Surrogate-model predictions

When I4/mmm Y2BiO2(001) on I4/mcm TlInSe2(110) is calculated with ML-predicted r2SCAN+rVV10 (remark: this method failed a lab check: work of separation), the work of separation W<sub>sep</sub> is 1.9 J m⁻².
When Fm-3m Yb(100) on F-43m GaSb(110) is calculated with ML-predicted r2SCAN+rVV10 (remark: this method failed a lab check: work of separation), the work of separation W<sub>sep</sub> is 1.65 J m⁻².
When ZrAl<sub>3</sub>(001) with a ZrTe<sub>3</sub>(001) overlayer is calculated with ML-predicted r2SCAN+rVV10, the work of separation W<sub>sep</sub> is 1.16 J m⁻².
When SrZrN<sub>2</sub>(10-14) with a PbS(111) overlayer is calculated with ML-predicted r2SCAN+rVV10, the work of separation W<sub>sep</sub> is 0.81 J m⁻².
When I41md NbP(001) on C2/m TaAs2(20-1) is calculated with ML-predicted r2SCAN+rVV10, the work of separation W<sub>sep</sub> is 3.6 J m⁻².
We ran ML-predicted r2SCAN+rVV10 on Zr<sub>5</sub>Al<sub>3</sub>C(10-11) with a Bi(01-12) overlayer and found that its work of separation W<sub>sep</sub> is 2.11 J m⁻².
We ran ML-predicted r2SCAN+rVV10 on I-42d AgGaS2(101) on I4/mmm Sm2O2Te(103) and found that its work of separation W<sub>sep</sub> is 0.7 J m⁻².
We ran ML-predicted r2SCAN+rVV10 on LiI(110) with a MoP(10-11) overlayer (remark: this method failed a lab check: work of separation) and found that its work of separation W<sub>sep</sub> is 0.91 J m⁻².